R-3 ZnTiO3(0001) on Fm-3m TaN(100), fit 2; ML-r2SCAN+rVV10 (remark: this method failed a lab check); W_sep 1.60 J m⁻²
Cs₂Mg₈N₁₆Ta₃ (P2₁/c); ML-r²SCAN; heat of formation -0.82 eV/atom
AlAsP (P content 31.25%)/InAlP (In content 18.75%) heterojunction on a (001) GaAs substrate; ML-HSE06+SOC (remark: this method failed a lab check); ΔEv (first layer relative to the second layer) 0.19 eV
Ga(010) in contact with wurtzite-type ZnO(10−10); ML-r2SCAN+rVV10 (remark: this method failed a lab check); W_sep 1.42 J m⁻²
Ca3IrO5 (Pnma); ML-r²SCAN; heat of formation -2.41 eV/atom
C₈H₉I₃O₂Te (P-1), (1 0 -1) facet; ML-r²SCAN; ionization potential (IP) 5.47 eV
RuSe₂(100) on monoclinic In₂O₃(100); ML-r2SCAN+rVV10 (remark: this method failed a lab check); W_sep 0.69 J m⁻²
CdS₈Sc₅ (C2/m), (0 0 1) facet; ML-r²SCAN; hydrogen adsorption energy calculated with the r²SCAN functional 0.04 eV
AlPS4 (P-42c), Mg on Al's site, in the growth that favours it most; ML-r2SCAN+rVV10 with HSE06 band edges (remark: further charges may be stable); energy of defect formation with the Fermi level at the gap centre 0.67 eV
Co₄Hf₅Pt (P4/mmm); ML-r²SCAN; bare plasma frequency ωpl 3.75 eV
CrMg₂N₄Ta (P2/m), Cr and Ta on each other's sites, charge: 0; ML-r²SCAN; total energy change on exchanging the positions of two nearby atoms -0.40 eV
N₂NbO₂Ta (C2/m); ML-HSE; predicted E_gap 3.06 eV
InO(OH) (P213), (210) surface; ML-r2SCAN+rVV10; ionization potential (IP) 6.14 eV
AuMg on top of amorphous HfO₂, interfacial oxygen 7 nm⁻²; ML-r²SCAN (remark: a learned potential made the glass; this method failed a lab check); effective work function of the metal on the dielectric 4.33 eV
MgRh₃Sr₃ (Cmcm), (0 0 1) facet; ML-r²SCAN; work function φ 2.90 eV
amorphous Ti₀.₇Si₀.₃O₂/Ge interface; ML-r2SCAN with hybrid band edges (remark: a learned potential made the glass; this method failed a lab check); conduction-edge offset (barrier for electrons) 1.64 eV
FeLaO₄Sr (P4/nmm), (1 0 1) facet, from the bulk band edges; ML-HSE; ionization potential (IP) 4.99 eV
Ir₆N₃Pt₃Ti₇ (Pm-3m), (2 1 1) facet; ML-r²SCAN; work function φ 4.21 eV
Os2TaGa (Fm-3m), (311) surface; ML-r²SCAN; E_surf 3.20 J m⁻²
BeCa₂Mg₃P₄ (P-3m1), (01-12) facet; ML-RPBE; E_ads(Cl) from RPBE -0.95 eV
monolayer MoSSe (Se side down) on Al(110); ML-r2SCAN+rVV10; unrelaxed work of separation W_sep 0.60 J m⁻²
MgTa2O6 (Cmc21); ML-r2SCAN+U and HSE06; optical dielectric constant 4.36
Ti3W on amorphous ZrO2; ML-r²SCAN (remark: a learned potential made the glass; this method failed a lab check); effective work function of the metal on the dielectric 3.76 eV
ClGe (R-3m); ML-HSE; predicted E_gap 1.00 eV